{"compound": "β-AlGaO3/β-(InxGa1−x)2O3 (x = 0.125) heterostructure, (010) orientation, at the in-plane lattice constant of β-In0.25Ga1.75O3", "method": "an ML model of a dielectric-dependent hybrid with spin–orbit coupling", "remark": "this method failed a lab check", "VBO (β-AlGaO3 − β-In0.25Ga1.75O3) [eV]": 0.05}
{"compound": "GaP/In0.5Al0.5As on In0.5625Ga0.4375As(110)", "method": "ML-HSE06 with spin–orbit coupling", "remark": "this method failed a lab check", "CBO (In0.5Al0.5As − GaP) [eV]": 0.29}